| Formula | Space group | Functional | vib. free energy (200 K) [meV/atom] |
|---|---|---|---|
| BBa₃O₃P | P6₃/mmc, #194 | ML-r2SCAN | 37.8 |